Machine-learning estimates, not calculations

Calculations on orthorhombic KAuO<sub>2</sub>(001) on a cubic AlP(110) substrate with ML-estimated r²SCAN+rVV10 yield an interfacial work of separation of 0.3 J/m².
Calculations on Pm-3m LaZn(100) on Pm-3m RuAl(100) with ML-estimated r²SCAN+rVV10 yield an interfacial work of separation of 4.5 J/m².
With ML-estimated r²SCAN+rVV10, we obtain for hexagonal MoC(11-20) on a monoclinic Ni<sub>3</sub>Sn<sub>4</sub>(100) substrate an interfacial work of separation of 4.2 J/m².
Calculations on cubic BaMoO<sub>3</sub>(100) on a tetragonal BaMoO<sub>4</sub>(001) substrate with ML-estimated r²SCAN+rVV10 (remark: this method failed a lab check: work of separation) yield an interfacial work of separation of 1.5 J/m².
With ML-estimated r²SCAN+rVV10, we obtain for cubic LaNi<sub>2</sub>(110) on a C49 ZrSi<sub>2</sub>(001) substrate an interfacial work of separation of 3.1 J/m².
With ML-estimated r²SCAN+rVV10, we obtain for orthorhombic Zr<sub>3</sub>AlN(010) on a CsCl-type PrHg(110) substrate an interfacial work of separation of 2.5 J/m².
Calculations on cubic Mo<sub>3</sub>Si(110) on a hexagonal Tc(10-11) substrate with ML-estimated r²SCAN+rVV10 yield an interfacial work of separation of 5.4 J/m².
Calculations on fcc Pt(100) on a trigonal AgScSe<sub>2</sub>(10-12) substrate with ML-estimated r²SCAN+rVV10 (remark: this method failed a lab check: work of separation) yield an interfacial work of separation of 2.1 J/m².
With ML-estimated r²SCAN+rVV10, we obtain for rhombohedral MgPSe<sub>3</sub>(0001) on a hexagonal WS<sub>2</sub>(0001) substrate an interfacial work of separation of 0.3 J/m².
With ML-estimated r²SCAN+rVV10, we obtain for fcc Au(100) on an anti-ThCr2Si2-type Gd<sub>2</sub>BiO<sub>2</sub>(001) substrate an interfacial work of separation of 2.7 J/m².
Calculations on cubic GaSb(110) on a trigonal SrZn<sub>2</sub>P<sub>2</sub>(0001) substrate with ML-estimated r²SCAN+rVV10 yield an interfacial work of separation of 0.4 J/m².
Calculations on I-43d Y2C3(100) on I-42d ZnSnAs2(100) with ML-estimated r²SCAN+rVV10 (remark: this method failed a lab check: work of separation) yield an interfacial work of separation of 1.7 J/m².